| Crystal | Space group | System | Theory | Remark | Transition level ε(0/-1) measured from the VBM [eV] |
|---|---|---|---|---|---|
| VCuO₃ | R-3, rhombohedral | silicon-on-vanadium substitution | ML-r2SCAN with HSE06 band edges | further charges may be stable | 0.16 |
| ZnV2O6 | P-31m | Si on V's site | ML-HSE06 | further charges may be stable | 0.68 |
| germanium disulfide | I4₁/acd, tetragonal | bismuth-on-germanium substitution | ML-r2SCAN+rVV10 with HSE06 band edges | further charges may be stable | 1.60 |
| ordered GaAs₀.₂₅P₀.₇₅ | P-43m, cubic | magnesium-on-gallium substitution | ML-r2SCAN with HSE06 band edges | further charges may be stable | 0.04 |
| cadmium germanium arsenide | I-42d, tetragonal | carbon-on-arsenic substitution | ML-r2SCAN+rVV10 with HSE06 band edges | further charges may be stable | 0.01 |
| VZn₂N₃ | Cmc2₁, orthorhombic | tin-on-zinc substitution | ML-r2SCAN with HSE06 band edges | further charges may be stable | 2.50 |
| Ag₂BaSiSeS₃ | P1, triclinic | arsenic-on-sulfur substitution | ML-r2SCAN+rVV10 with HSE06 band edges | further charges may be stable | 0.24 |
| K10Te4S13 | Cm | Cl on S's site | ML-HSE06 | further charges may be stable | 1.61 |
| ordered Cd₀.₅Zn₀.₅Te | R3m, rhombohedral | bromine-on-tellurium substitution | ML-HSE06 | further charges may be stable | 1.71 |
| PdNd₄S₇ | P4₂/m, tetragonal | fluorine-on-sulfur substitution | ML-r2SCAN with HSE06 band edges | further charges may be stable; 4f levels left out | 1.21 |
| SnIn₂O₅ | Cmcm, orthorhombic | antimony-on-tin substitution | ML-HSE06 | further charges may be stable | 3.33 |
| ZnCu₂SiSe₂S₂ | C2, monoclinic | hydrogen-on-selenium substitution | ML-HSE06 | further charges may be stable | 0.93 |
| BaGe2O5 | Cmce | K on Ba's site | ML-HSE06 | further charges may be stable | 0.69 |
| TbZnB5O10 | P21/c | N on O's site | ML-r2SCAN with HSE06 band edges | further charges may be stable; 4f levels left out | 2.36 |
| Cu3VS4 | P-43m | Cu on V's site | ML-r2SCAN with HSE06 band edges | further charges may be stable | 0.92 |
| BiAgZnTe₃ | P2₁/m, monoclinic | silver-site vacancy | ML-HSE06 | further charges may be stable | 0.00 |
| copper niobium sulfide | P-43m, cubic | zinc-on-copper substitution | ML-r2SCAN with HSE06 band edges | further charges may be stable | 2.39 |
| barium magnesium tungstate | Fm-3m, cubic | lithium-on-magnesium substitution | ML-HSE06 | further charges may be stable | 0.58 |
| Bi2Se3 | Cc | Fe on Bi's site | ML-HSE06 | further charges may be stable | 0.42 |
| YSi₃N₅ | P2₁2₁2₁, orthorhombic | carbon-on-nitrogen substitution | ML-r2SCAN with HSE06 band edges | further charges may be stable | 1.78 |
| magnesium silicon phosphide | Pna2₁, orthorhombic | phosphorus self-interstitial | ML-HSE06 | further charges may be stable | 1.36 |
| Al₄CdAs₄Se | R3m, rhombohedral | lithium-on-cadmium substitution | ML-r2SCAN with HSE06 band edges | further charges may be stable | 0.33 |
| AsSe₂ | P4₂/nmc, tetragonal | selenium-site vacancy | ML-r2SCAN+rVV10 with HSE06 band edges | further charges may be stable | 0.94 |
| Ir₂Si₃O₉ | P6₃/m, hexagonal | vanadium-on-iridium substitution | ML-HSE06 | further charges may be stable | 2.57 |